Values estimated by a neural network for real and hypothetical materials.

Within ML-r²SCAN+U, CoIn2TeO8 (Cmmm) is found to have a ΔH$_{f}$ of -1.34 eV/atom.